# ML estimates for known or invented materials

[ML-HSE06+SOC] Sn₀.₀₆₂₅Ge₀.₉₃₇₅/GaAs interface (substrate: InP(001)) (remark: this method failed a lab check): ΔE_v (Ge₀.₉₃₇₅Sn₀.₀₆₂₅ relative to GaAs) = 0.5 eV
[ML-HSE06] InNaTeSe [Cc, No. 9], V_Na (remark: further charges may be stable): (0/−) acceptor level above the valence band = 0.3 eV
[ML-r2SCANh] Hf₂SiN [P6₃/mmc, No. 194], neutral V_N, N-rich growth conditions: formation energy E_f = 3.9 eV
[ML-r2SCAN with HSE06's shift] 45.9Al₂O₃·18.9B₂O₃·15.3Na₂O·19.8SiO₂ glass (remark: a learned potential made the glass; this method failed a lab check): estimated Tauc-plot optical bandgap = 6.0 eV